Predictions of a model fitted to DFT for materials that may not exist (not calculations)

the Sc5Pb3/AlP(001) metal-semiconductor junction was studied in ML-r2SCAN, where its energy per unit interface area equals -0.2 J/m².
Within ML-r2SCAN, the (110) surface of Hf9Fe2Ge4Rh3C3 [F-43m] is found to have an E_vac − E_F of 3.8 eV.
Within ML-r²SCAN+rVV10 with HSE06 band edges, R-3c InBO3(10-14) on P21/c La2SiO5(10-1) is found to have a VBO (InBO3 − La2SiO5) of -0.6 eV.
GdNO4 [No. 54] was studied in ML-HSE06, where its estimated band-gap energy equals 4.8 eV.
non-crystalline Hf22.8Ba15.8O61.4 was studied in ML-r²SCAN+rVV10 (remark: a learned potential made the glass), where its mass per unit volume equals 7.3 g/cm3.
Gd6O12Rh [No. 1] was studied in ML-r2SCAN, where its G-modulus equals 60 GPa.
Within ML-r2SCAN, a neutral neodymium vacancy in AlCo2Nd2 [No. 71] (Nd-rich conditions) is found to have a defect formation energy of 2.1 eV.
Within ML-r2SCAN, AgInIr2La4Pd2 [No. 129] is found to have an estimated band-gap energy of 0.0 eV.